Surrogate-model predictions

cadmium(II) telluride in F-43m, vacancy-assisted diffusion of substitutional O on Te sites, zinc-blende, q = +2 by surrogate r²SCAN => migration barrier 1.24 eV
β-Ga2O3 in C2/m, Ag on Ga's site next to S on O's site by ML-estimated HSE06 (remark: shallow levels aren't counted) => transition level ε(2+/0) measured from the VBM 2 eV
m-zirconium oxide, (Hf_Zr + Sb_Zr) complex by estimated HSE06 (remark: shallow levels aren't counted) => transition level ε(+/−) measured from the VBM 3.55 eV
wurtzite GaN in P63mc, interstitial Be next to interstitial N by ML-estimated HSE06 => Eb (positive = bound) for Be_i (q = +2) + N_i (q = -1) ⇌ (Be_i–N_i) (q = +1) 2.66 eV
wurtzite zinc monoxide in P63mc, (Fe_i + Mn_i) complex by ML-HSE06 (remark: shallow levels aren't counted) => transition level ε(+/0) measured from the VBM 2.47 eV
CuAu-type In0.5Ga0.5As, (Zn_In + Co_i) complex, long-range-ordered alloy by ML-HSE06 (remark: shallow levels aren't counted) => transition level ε(+/0) measured from the VBM 0.39 eV
hafnium dioxide in Pca21, (In_Hf + Sc_Hf) complex by ML-HSE06 => Eb (positive = bound) for In_Hf (q = +1) + Sc_Hf (q = +1) ⇌ (In_Hf–Sc_Hf) (q = +2) 0.71 eV
wurtzite aluminium nitride, (C_Al + Mg_Al) complex by surrogate HSE06 => Eb (positive = bound) for C_Al (q = -3) + Mg_Al (q = -1) ⇌ (C_Al–Mg_Al) (q = -4) -0.96 eV
low quartz (silicon(IV) oxide), (B_Si + O_i) complex by surrogate HSE06 (remark: shallow levels aren't counted) => transition level ε(0/−) measured from the VBM 3.25 eV
zinc-blende ZnS in F-43m, (Ag_Zn + Sn_Zn) complex by ML-HSE06 => Eb (positive = bound) for neutral pair from neutral constituents 1.78 eV
hafnium(IV) silicate in I41/amd, (Ga_O + Sc_Si) complex by estimated HSE06 => Eb (positive = bound) for Ga_O (q = 0) + Sc_Si (q = -1) ⇌ (Ga_O–Sc_Si) (q = -1) 0.61 eV
indium gallium zinc oxide in P2/m, (Sc_Zn + Zn_Ga) complex, long-range-ordered alloy by ML-estimated HSE06 => Eb (positive = bound) for Sc_Zn (q = +1) + Zn_Ga (q = -1) ⇌ (Sc_Zn–Zn_Ga) (q = 0) 0.43 eV
rhombohedral lanthanum aluminum oxide, (C_Al + Ca_Al) complex by ML-predicted HSE06 (remark: shallow levels aren't counted) => transition level ε(0/2−) measured from the VBM 4.8 eV
bixbyite In2O3 in Ia-3, B on In's site next to Be on In's site by ML-HSE06 (remark: shallow levels aren't counted) => transition level ε(2+/+) measured from the VBM 0.58 eV
ordered Hf0.5Zr0.5O2 in Pc, (Ge_Hf + N_O) complex, long-range-ordered alloy by surrogate HSE06 => Eb (positive = bound) for Fermi level at the host's own trapped hole's level 1.35 eV
4H-carborundum in P63mc, (N_C + Be_i) complex by ML-predicted HSE06 => Eb (positive = bound) for p-type limit, EF = Ev -1.11 eV
sinoite (disilicon dinitride oxide), (V_O + Cr_i) complex by surrogate HSE06 (remark: shallow levels aren't counted) => transition level ε(−/2−) measured from the VBM 6.39 eV
hexagonal La2O3 in P-3m1, C on La's site next to a vacancy of La by ML-HSE06 (remark: shallow levels aren't counted) => transition level ε(4−/6−) measured from the VBM 4.46 eV
diamond-cubic Ge in Fd-3m, interstitial Be next to interstitial C by ML-estimated HSE06 (remark: shallow levels aren't counted) => transition level ε(+/0) measured down from the CBM 0.52 eV
C in Fd-3m, Sr on C's site next to interstitial Co by ML-HSE06 => Eb (positive = bound) for Sr_C (q = -1) + Co_i (q = +1) ⇌ (Sr_C–Co_i) (q = 0) 3.21 eV
cubic indium monophosphide in F-43m, (F_P + F_i) complex by ML-estimated HSE06 => Eb (positive = bound) for neutral pair from neutral constituents 2.42 eV
molybdenite (molybdenum(IV) sulfide) in P63/mmc, (Mg_Mo + Y_Mo) complex by ML-predicted HSE06 => Eb (positive = bound) for Mg_Mo (q = 0) + Y_Mo (q = -1) ⇌ (Mg_Mo–Y_Mo) (q = -1) 1.04 eV
alpha-quartz GeO2 in P3121, S on O's site next to interstitial vanadium (V, which isn't a vacancy) by ML-predicted HSE06 (remark: shallow levels aren't counted) => transition level ε(2+/+) measured from the VBM 3.05 eV
alpha-Al2O3 in R-3c, Na on Al's site next to W on Al's site by estimated HSE06 => Eb (positive = bound) for neutral pair from neutral constituents 7.94 eV